To the reader: each result here is what a machine-learned model estimates the named functional would give, not a calculation or measurement. Some random noise has been added.

In the case of CuAu(101) in contact with 4H-type SiC(10-10) across an interface containing N at an areal density of 4.0 nm^-2 (remark: not checked against measurements), the relaxed separation work from ML-predicted r2SCAN is about 1.3 J/m².
Checked the ML-predicted HSE06 neutral-pair binding energy for a defect pair in SiGe, ordered as zinc blende (the real alloy is random) with one Bi atom in place of a host Ge atom next to one F atom in an interstitial position and got 1.4 eV.
Result for Sn on the Ga sublattice adjacent to the Ta_Ga substitutional defect in Ga2O3 (C2/m), ML-predicted HSE06 level, neutral-pair binding energy (positive when the pair is more stable than its separate neutral parts): about -0.5 eV.
The ML-predicted r2SCAN+rVV10 number for the work of separation after relaxation of Nb(110)/S-ended 211 MAX-type Ti2SC(0001) with 4.5 atoms/nm² of B between film and substrate (remark: this method has passed no lab check, and failed one on pairs that react) is about 2.5 J/m².
For reference, the ML-predicted HSE06 total neutral-cluster binding energy for the vacancy-centred Te2SV cluster in silicon is 8.44 eV.
The neutral complex binding energy for the nearest-neighbour configuration of the Cr_i defect and the Li-on-Sn substitution in SnO2 (P42/mnm), according to ML-predicted HSE06, is about 7.7 eV.
With exchange and correlation described by ML-predicted HSE06, the pairwise binding energy for the nearest-neighbour pair of Sb substituting for Ge and Ag at an interstitial site in Ge (remark: all defects neutral) is about 0.3 eV.
With the ML-predicted r2SCAN+rVV10 functional, the work of separation (relaxed separated slabs minus the joined interface, per unit area, with the impurity on its preferred side) for In(101) on Sr-ended SrVO3(001) (cubic perovskite structure) with 5.5e14 atoms/cm² of Cl trapped beneath the film (remark: this method has passed no lab check, and failed one on pairs that react) works out to 0.5 J/m2.
Result for substitutional Mn on the Si site and Ca at a site normally held by Si side by side in Si3N4 (P63/m), ML-predicted HSE06 level, pair binding strength (energy by which the neutral pair lies below its separate neutral constituents): 1.6 eV.
